{"formula": "Hf₃Mg₂InAu₂", "sg": "P4mm, no. 99", "xc": "ML-r2SCAN meta-GGA", "minimum unscreened plasma frequency [eV]": 2.35}
{"formula": "VPd2ZnGa", "sg": "P21/m", "xc": "ML-r2SCAN meta-GGA", "minimum unscreened plasma frequency [eV]": 2.18}
{"formula": "Si₃GeIr₂Pt₃", "sg": "P3̄1m, no. 162", "xc": "ML-r2SCAN meta-GGA", "minimum unscreened plasma frequency [eV]": 3.95}
{"formula": "TiNb12Zn3", "sg": "Pmmm", "xc": "ML-r2SCAN meta-GGA", "minimum unscreened plasma frequency [eV]": 2.82}
{"formula": "Zr₆CoGa", "sg": "I4/mmm, no. 139", "xc": "ML-r2SCAN meta-GGA", "minimum unscreened plasma frequency [eV]": 2.22}
{"formula": "Hf₄TlC₃", "sg": "P6₃/mmc, no. 194", "xc": "ML-r2SCAN meta-GGA", "minimum unscreened plasma frequency [eV]": 2.09}
{"formula": "CuSnGa", "sg": "P4/nmm, no. 129", "xc": "ML-r2SCAN meta-GGA", "minimum unscreened plasma frequency [eV]": 7.38}
{"formula": "Ca₃CoNi₂Ge₉", "sg": "Cmmm, no. 65", "xc": "ML-r2SCAN meta-GGA", "minimum unscreened plasma frequency [eV]": 2.21}
{"formula": "SrFe2Ga10", "sg": "Cmcm", "xc": "ML-r2SCAN meta-GGA", "minimum unscreened plasma frequency [eV]": 1.93}
{"formula": "VPd₆Cu₂", "sg": "C2/m, no. 12", "xc": "ML-r2SCAN meta-GGA", "minimum unscreened plasma frequency [eV]": 2.69}
{"formula": "La₂Ag₃Zn₅", "sg": "Cmc2₁, no. 36", "xc": "ML-r2SCAN meta-GGA", "minimum unscreened plasma frequency [eV]": 2.23}
{"formula": "MoAg6Cr", "sg": "P4/mmm", "xc": "ML-r2SCAN meta-GGA", "minimum unscreened plasma frequency [eV]": 3.36}
{"formula": "DyMg8Bi4Te2As3", "sg": "P2/m", "xc": "ML-r2SCAN+rVV10", "minimum unscreened plasma frequency [eV]": 0.37}
{"formula": "Si2Ru5Ni", "sg": "Pbam", "xc": "ML-r2SCAN meta-GGA", "minimum unscreened plasma frequency [eV]": 2.52}
{"formula": "Ba₄Ca₃Sn₃N₂", "sg": "Cmmm, no. 65", "xc": "ML-r2SCAN meta-GGA", "minimum unscreened plasma frequency [eV]": 0.50}
{"formula": "Y₂ScAlN", "sg": "P4/mmm, no. 123", "xc": "ML-r2SCAN meta-GGA", "minimum unscreened plasma frequency [eV]": 3.06}
{"formula": "TiSb4", "sg": "P21/c", "xc": "ML-r2SCAN+rVV10", "minimum unscreened plasma frequency [eV]": 1.44}
{"formula": "ScInIrPd", "sg": "P4mm, no. 99", "xc": "ML-r2SCAN meta-GGA", "minimum unscreened plasma frequency [eV]": 4.23}
{"formula": "TiMo₈", "sg": "P4₂/mnm, no. 136", "xc": "ML-r2SCAN meta-GGA", "minimum unscreened plasma frequency [eV]": 6.08}
{"formula": "Sr₄Y₄Al₂In₅Cu₅", "sg": "I4/mmm, no. 139", "xc": "ML-r2SCAN meta-GGA", "minimum unscreened plasma frequency [eV]": 1.48}
{"formula": "Sr₄ScSnN₂", "sg": "Amm2, no. 38", "xc": "ML-r2SCAN+rVV10", "minimum unscreened plasma frequency [eV]": 0.21}
{"formula": "Ti₅NiSn₂", "sg": "Amm2, no. 38", "xc": "ML-r2SCAN meta-GGA", "minimum unscreened plasma frequency [eV]": 1.32}
{"formula": "RhInGa2", "sg": "Cmcm", "xc": "ML-r2SCAN meta-GGA", "minimum unscreened plasma frequency [eV]": 3.84}
{"formula": "Gd₂Si₃Ni₄B", "sg": "P4/mmm, no. 123", "xc": "ML-r2SCAN meta-GGA", "minimum unscreened plasma frequency [eV]": 3.01}